Crystal, Symmetry, Functional, Result
Rh3AuSi4, "Pm, No. 6", ML-r2SCAN, interband ε2 (1.5 eV) 12.1
Lu2F3, C2/m, ML-r²SCAN shifted to the HSE06 gap, refractive index at 589 nm 2.92